# Surrogate-model predictions for known or invented materials

ML-r2SCAN run on monoclinic Mn4Nb4ZnSi3Ru4 [Cm, #8] finished: predicted bandgap = 0.0 eV